We used a machine-learned model to estimate what the named method would give for every value below; these are not calculations or measurements. Some random noise has been added.

Within the ML-predicted r2SCAN+rVV10 approximation, the work of separation (relaxed, with the impurity staying on whichever surface gives the lower energy) for a layer of TiAl(101) on a substrate of MnP-type NiGe(111) with 5.7e14 O atoms per square centimetre sandwiched between them (remark: this method has passed no lab check, and failed one on pairs that react) takes the value 1.46 J/m2.
In the case of a film of Cr(110) on wurtzite-type ZnO(10-10) with 4.0 atoms/nm² of C at the interface (remark: not checked against measurements), the film-substrate work of separation (including relaxation, with the impurity remaining on the surface where it is more stable) from ML-predicted r2SCAN is 1.5 J/m².
Property: relaxed film-substrate work of separation; system: the CuAu(101)/MoB(112) (α-MoB structure) junction incorporating Mn at 0.17 monolayer coverage (remark: this method has passed no lab check, and failed one on pairs that react); ML-predicted r2SCAN+rVV10 value: 3.25 J/m2.
For LaAlO3(11-20) (rhombohedral perovskite structure) covered first with a sheet density of 8.7e14 C atoms per cm² and then with Na(110) (remark: not checked against measurements), the work of separation at the ML-predicted r2SCAN level of theory is about 0.62 J/m².
Next is the In(101)-on-baddeleyite-type ZrO2(001) interface carrying F at 1/3 monolayer coverage (remark: not checked against measurements), where ML-predicted r2SCAN puts the work of separation (relaxed separated slabs minus the joined interface, per unit area, with the impurity on its preferred side) at 1.16 J/m2.
Using ML-predicted r2SCAN+rVV10, we find that the interfacial work of separation (both surfaces relaxed, impurity retained by the one that binds it more strongly) for Be(0001) in contact with Mo-ended rhombohedral MoB2-type MoB2(0001) across an interface containing N at a coverage of 1/2 ML (remark: this method has passed no lab check, and failed one on pairs that react) is 3.3 J/m2.
The ML-predicted r2SCAN number for the work of adhesion (energy per area to part the interface into relaxed surfaces, leaving the impurity where the energy is lower) of the Al(001)/TiSi2(001) (C49 structure) junction incorporating B impurities at 9.5e14 cm⁻² (remark: not checked against measurements) is 2.12 J/m2.
For Ni(001) on TiO2-ended cubic perovskite-type BaTiO3(001) with B at 12.6 atoms per nm² trapped beneath the film (remark: this method failed a lab check: a work of adhesion's change between two substrates), the ML-predicted r2SCAN+rVV10 relaxed work of separation is 2.8 J/m2.
The relaxed work of adhesion obtained with ML-predicted r2SCAN+rVV10 for Au(111) bonded to wurtzite-type BeO(11-20) with 0.93 ML of C in between (remark: this method failed a lab check: a work of adhesion's change between two substrates) is about 0.35 J/m2.
Based on ML-predicted r2SCAN, the work of adhesion (energy per area to part the interface into relaxed surfaces, leaving the impurity where the energy is lower) for the AgMg(110)/ScB2(10-11) (aluminium diboride structure) interface after the addition of 2.4e14 atoms/cm² of Cl (remark: not checked against measurements) is estimated at 0.7 J/m2.
Within ML-predicted r2SCAN+rVV10, the work of adhesion (energy per area to part the interface into relaxed surfaces, leaving the impurity where the energy is lower) for Ba(110) on bixbyite-type Sc2O3(110) with 7.3 atoms of Al per square nanometre between them (remark: this method failed a lab check: a work of adhesion's change between two substrates) comes to 0.89 J/m2.
For W(110) deposited over 1/2 ML of S on molybdenum disilicide-type MoSi2(101) (remark: not checked against measurements), the ML-predicted r2SCAN impurity-modified work of separation is 0.9 J/m².
Next is Fe(110)/ZnF2(110) (rutile structure) with an amount of B equivalent to 0.57 ML between film and substrate (remark: this method failed a lab check: a work of adhesion's change between two substrates), where ML-predicted r2SCAN+rVV10 puts the relaxed separation energy per unit area at 0.5 J/m².
